Surrogate-model predictions

Crystal & Method & Work of separation [J/m2] \\
\hline
Nb$_2$Se(100) deposited on Ti$_2$AlN(10$\bar{1}$0) & surrogate r2SCAN+rVV10 & 1.53 \\